Estimated by a model fitted to DFT

Calculations on the cubic YZn(110)/cubic YbHg(110) interface with ML-r2SCAN+rVV10 yield a work of separation of 2.33 J/m². With ML-r2SCAN+rVV10, we obtain for B-ended VB2(0001) (aluminium diboride structure) with an Au(001) overlayer (remark: this method has passed no lab check, and failed one on pairs that react) a work of separation of 2.58 J/m². Calculations on the cubic NbIr3(110)/tetragonal HfH2(112) interface with ML-r2SCAN+rVV10 yield a work of separation of 4.08 J/m². With ML-r2SCAN+rVV10, we obtain for Fm-3m Au(100) on R-3m LiPb(11-20) a work of separation of 1.99 J/m². With ML-r2SCAN+rVV10, we obtain for the tetragonal IrO2(100)/hexagonal NbB2(10-11) interface a work of separation of 3.72 J/m². Calculations on the tetragonal Sn(100)/orthorhombic ZrSi2(021) interface with ML-r2SCAN+rVV10 yield a work of separation of 1.35 J/m². Calculations on the tetragonal K2PdCl4(111)/cubic AgBr(100) interface with ML-r2SCAN+rVV10 yield a work of separation of 0.34 J/m². Calculations on the cubic PdAs2(111)/hexagonal Hf(0001) interface with ML-r2SCAN+rVV10 yield a work of separation of 3.87 J/m². With ML-r2SCAN+rVV10, we obtain for P6322 Ni3N(0001) on P63/mmc Zn(0001) a work of separation of 3.56 J/m². Calculations on the cubic RhSi(100)/hexagonal Be(0001) interface with ML-r2SCAN+rVV10 yield a work of separation of 2.59 J/m². With ML-r2SCAN+rVV10, we obtain for the monoclinic MoO2(10-1)/cubic FeNi3(111) interface a work of separation of 2.04 J/m². Calculations on P213 CoSi(111) on P63/mmc Ti2GaC(0001) with ML-r2SCAN+rVV10 yield a work of separation of 5.07 J/m².